These calculated values have been blurred a little, so none is exact.

If you need the binding energy (positive if bound) for In_Ge′ + H_i^• → (In_Ge-H_i)^× for the complex formed by a substitutional In dopant and interstitial H in Ge, approximate r²SCAN gives about 0.3 eV.
Entry for N on S's site next to a vacancy of W in 2H-WS2 (P63/mmc) (remark: N_S–v_W(-3) may not be converged): approximate HSE06 binding energy (positive if bound) for N_S′ + v_W′′ → (N_S-v_W)′′′ = -1.3 eV.
Density functional theory with approximate r²SCAN puts the binding energy (positive if bound) for v_O^•• + H_i^• → (v_O-H_i)^••• for the complex formed by a missing O atom and interstitial H in bixbyite In2O3 (Ia-3, #206) at -0.6 eV.
Density functional theory with approximate HSE06 puts the binding energy (positive if bound) for Mo_In^•• + N_O′ → (Mo_In-N_O)^• for the complex formed by substitutional Mo on the In site and substitutional N on the O site in bixbyite In2O3 at 1.70 eV.
The approximate HSE06 binding energy (positive if bound) for Fermi energy at the valence band edge for Si on Ga's site next to Zn on Ga's site in zinc-blende GaAs (F-43m) is about 0.1 eV.
Here the binding energy (positive if bound) for Sn_Ga^• + v_N^• → (Sn_Ga-v_N)^•• for the complex formed by substitutional Sn on the Ga site and a missing N atom in GaN is given by approximate HSE06 as about 0.01 eV.
[approximate HSE06] The binding energy (positive if bound) for Be_Al′ + v_Al′′′ → (Be_Al-v_Al)′′′′ for the complex formed by substitutional Be on the Al site and a missing Al atom in AlAs (remark: Be_Al–v_Al can rearrange into a lower defect; v_Al can rearrange into a lower defect) is about -1.41 eV.
